Estimates, from a fitted model

For each compound: ML-estimated melting point [K]; ML-estimated thermal conductivity [W/mK]; ML-estimated Young's modulus [GPa]; ML-estimated volume per atom [Å³]; ML-estimated bulk modulus K [GPa]
LaMo3 | 1846, 20.0, 146, 19.3, 146
CaIn4 | 760, 21.5, 39.8, 27, 41.6
Ho6Te23 | 1282, 18.1, 52, 31, 39.9
Zn4GeSe3O15 | 1040, 2.63, 76, 13.1, 65
Mg2NBr | 1557, 4.70, 134, 15.6, 78
ScZn3 | 1259, 40.2, 128, 16.5, 88
KNiI3 | 842, 0.76, 19.1, 34, 16.0
Cr3.44F0.56 | 1709, 7.6, 225, 12.0, 157
Co3Bi | 1207, 13.0, 119, 14.1, 124
Li2Ge(PSe3)2 (space group P-3) | 766, 1.43, 32.6, 23, 26.1
MoBr6 | 447, 1.07, 17.1, 31, 11.3
EuZnGeSe4 | 1212, 1.17, 49.4, 26, 38.3
SbCl | 497, 1.24, 19.6, 30, 17.2
Na3LaCl6 | 854, 1.04, 26.8, 26, 22.4
K2Rb3Nb2Zn3F21 | 911, 1.19, 51, 15.4, 36.2
Rb0.5Cs0.5Cl | 895, 0.92, 21.6, 36, 17.1
ScIr2Al | 2384, 25.4, 293, 14.8, 233
Cu5.95Ag0.05Sn5 | 816, 43.6, 100, 17.8, 85
Ag2SnBr4 | 556, 0.267, 18.7, 29, 20.5
Ca0.98Fe0.02O (space group Fm-3m) | 2732, 14.4, 186, 13.8, 117
RbTl(PSe4)2 | 730, 0.57, 21.0, 29, 16.4
CeSbO4F | 1474, 3.13, 131, 14.0, 103
EuBiO | 1483, 3.73, 59, 24, 45.5
FeBi | 1089, 7.4, 87, 21, 58